Machine-learning estimates, not calculations

At the surrogate HSE06 level, Hf on Ce's site next to interstitial F in fluorite CeO2 shows a pair binding energy at total charge -1 of 0.39 eV.
According to estimated HSE06, the Mn_i defect and a vacancy left by a missing Si atom side by side in silicon has a defect-pair binding energy for v_Si(0) + Mn_i(+1) → v_Si–Mn_i(+1) of 2.51 eV.
According to ML-estimated HSE06, the nearest-neighbour configuration of La on the Mg sublattice and one As atom in place of a host O atom in rock-salt MgO has a binding energy (positive if they attract) (As_O(+5) + La_Mg(+1) → As_O–La_Mg(+6)) of -1.53 eV.
According to surrogate HSE06, the S_O-O_i pair in β-Ga2O3 has a binding energy of the pair in charge state 0 of 0.58 eV.
At the ML-estimated HSE06 level, the Br-on-O substitution as a nearest neighbour of one P atom in place of a host Si atom in hafnon, HfSiO4 shows a defect-pair binding energy for Br_O(-1) + P_Si(-3) → Br_O–P_Si(-4) of 1.57 eV.
According to ML-predicted HSE06, H at an interstitial site paired with Cl at a site normally held by As at nearest-neighbour distance in zinc-blende GaAs (F-43m) has a binding energy evaluated at the conduction band's bottom of 0.91 eV.
At the estimated HSE06 level, a nearest-neighbor pair of Ba substituting for Cu and an As_Cu substitution in Cu2O (Pn-3m) shows a binding energy of the neutral pair of 0.36 eV.
At the ML-predicted HSE06 level, Be at an interstitial site in the first coordination shell of the Sc_C substitutional defect in C (Fd-3m) shows a binding energy in the neutral charge state of 3.9 eV.
At the ML-predicted HSE06 level, a single Se atom replacing O and interstitial F on neighbouring sites in polar orthorhombic HfO2 shows a binding energy when E_F lies at the conduction band's bottom of 0.46 eV.
At the ML-estimated hybrid DFT (HSE06) level, Sb on Si's site next to interstitial vanadium (V, which isn't a vacancy) in zinc-blende SiGe (F-43m) (an ordered alloy) shows a pair binding energy for (Sb_{Si}–vanadium_{i})^{••} from Sb_{Si}^{•} + vanadium_{i}^{•} (energy released on pairing) of -0.15 eV.
At the surrogate HSE06 level, a nearest-neighbor pair of niobium substituting for zirconium and indium substituting for zirconium in monoclinic ZrO2 shows a fixed-charge binding energy (q = +1) of 0.13 eV.
At the surrogate HSE06 level, Ge on Hf's site next to Ta on Zr's site in Hf0.5Zr0.5O2 in hafnia's polar orthorhombic form, with Hf and Zr in alternate (001) planes shows an association energy for Ge_Hf(+1) + Ta_Zr(+1) → Ge_Hf–Ta_Zr(+2) of 0.06 eV.
At the ML-DFT-HSE06 level, carbon-site arsenic next to silicon-site vanadium in 4H-SiC shows a binding energy (Fermi energy at the conduction band edge, energy cost of separating the pair) of 1.19 eV.
According to surrogate HSE06, an interstitial F atom next to one Ta atom in place of a host Ga atom in wurtzite GaN has an association energy for Ta_Ga(+1) + F_i(-1) → Ta_Ga–F_i(0) of 0.99 eV.
According to ML-estimated HSE06, the Na_Si-P_Si complex in beta-Si3N4 (P63/m) has a neutral-state association energy of 5.08 eV.
According to ML-predicted HSE06, Si substituting for In as a nearest neighbour of an interstitial Ni atom in bixbyite In2O3 has a binding energy for Si_In(+1) + Ni_i(0) → Si_In–Ni_i(+1) of 0.65 eV.